Task: estimate the ML-r2SCAN result for Ca2ScOsS6 in P21/c (at 300 K).
Answer: median mean free path Λ of thermal energy carriers 28.2 nm

Q: What does ML-r2SCAN give for GdCo4B in P6/mmm?
A: The lowest plasma frequency ω_p is 2.70 eV.

Task: estimate the ML-r2SCAN result for InSc3Se6 in #82.
Answer: elastic tensor component C11 86 GPa

Q: What does ML-r²SCAN+U give for AlFe12H2Br2O19 in #8?
A: The magnetic moment is 0.041 μ_B/atom.

Q: What does ML-r²SCAN+rVV10 shifted to the HSE06 gap give for C11H12O2Se2 in #4?
A: The ideal PCE at 0.5 μm absorber thickness (direct transitions only) is 0.7 %.

Q: What does ML-r²SCAN+U give for CoCr(AsO4)2 in #11?
A: The VB1–VB2 splitting in the spin channel of the VBM is 0.009 eV.

Q: What does ML-r2SCAN give for Co5O4 in #69?
A: The E_coh with spin-orbit coupling is 4.66 eV atom⁻¹.

Q: What does ML-r2SCAN give for Hf2PtGa8 in P4/mmm?
A: The unscreened Drude ħω_p is 5.20 eV.